Within ML-r2SCAN meta-GGA, CaNi4P3 in P4/mmm is found to have a shear modulus G of 71 GPa.
Within ML-r²SCAN+rVV10, amorphous In38C43Ta19 at 2.346 g/cm³ (remark: a learned potential made the glass) is found to have a formation energy E_f of 0.2 eV per atom.
Within ML-r²SCAN+rVV10, Ru(0001) on ReB2(11−20) (rhenium diboride structure) (remark: this method failed a lab check) is found to have a W_sep of 5.5 J m-2.
Within ML-r2SCAN meta-GGA, the (01-13) surface of Sr2RhSb in P-3m1 is found to have an E_surf of 0.6 J m-2.
Cu2GaInS4 in I-4 was studied in ML-r²SCAN+rVV10, where its isotopically pure average lattice thermal conductivity at room temperature (r2SCAN, BTE) equals 8 W/(m K).
Within ML-r²SCAN, quasi-harmonic to first order, Co3V7 in C2/m is found to have a r²SCAN orientation-averaged coefficient of linear thermal expansion at room temperature of 8 ppm/°C.
Within ML-r2SCAN meta-GGA, amorphous S47Ta38Sc15 oxynitride with 40% N (remark: a learned potential made the glass) is found to have an estimated bandgap energy with band tails included of 2.4 eV.
Within ML-HSE06 with spin–orbit coupling, In0.5625Ga0.4375As/In0.9375Ga0.0625As on InP(001) (remark: this method failed a lab check) is found to have a conduction-band edge of the second layer above that of the first layer of -0.1 eV.
Within ML-r2SCAN meta-GGA, a (01-12)-oriented AuCoSb2 surface in P-3m1 is found to have an E_surf of 0.8 J m-2.
Within ML-r2SCAN meta-GGA, Mo3Pb on amorphous ZrO2 (remark: a learned potential made the glass; this method failed a lab check) is found to have a Φ_m,eff of 4.2 eV.
a (21-30)-oriented LaPt5 surface in P6/mmm was studied in ML-r2SCAN meta-GGA, where its E_surf equals 1.7 J m-2.
Within ML-r²SCAN+rVV10 with HSE06 band edges, the interface between Cr (110) and Sr-ended SrSnO3 (010) is found to have a barrier height Φ_Bn of 0.0 eV.
Within ML-r²SCAN+rVV10, 1L SnS2 on a Bi (01-12) electrode is found to have a work per unit area to rigidly separate the interface of 0.3 J m-2.
a (001)-oriented CrF6Fr surface in C2/m was studied in ML-r²SCAN+U, where its VBM depth below vacuum equals 8.0 eV.
a (01-12)-oriented La2O5Sr2 surface in R-3m was studied in ML-r²SCAN+rVV10, where its VBM depth below vacuum equals 4.1 eV.
Within ML-r²SCAN+rVV10 with HSE06 band edges, CaZrO3 (001) (Pnma) covered by W (110) (Im-3m) (remark: this method failed a lab check) is found to have a barrier height Φ_Bn of 1.2 eV.